None of the values below was calculated or measured; each is a machine-learned estimate of what the named method would yield. Some random noise has been added.

Modelling Si with the F interstitial sitting right next to one Ca atom in place of a host Si atom (remark: all defects neutral) with surrogate HSE06, one finds that the pairwise binding energy is 2.11 eV.
Note that the surrogate HSE06 trap binding energy (last interstitial only, all species neutral, positive if trapped) for the Hf_i defect attached to a dopant-vacancy complex of composition Sn2V in Si is 2.7 eV.
Q: What is the surrogate HSE06 pair binding energy (energy of the isolated neutral defects minus that of the neutral pair) for a vacant Ge site and one Li atom in place of a host Si atom side by side in SiGe (F-43m)? A: 1.6 eV.
The surrogate HSE06 functional places the full dissociation energy (cost of separating the cluster into a vacancy and individual dopants, all neutral) for a monovacancy with three Te and one As substituted in its first shell in germanium at 8.6 eV.
Based on surrogate HSE06, the binding energy (neutral pair relative to its separate neutral parts, positive if bound) for vanadium at a site normally held by Si and an interstitial vanadium atom on neighbouring sites in silicon is estimated at 2.4 eV.
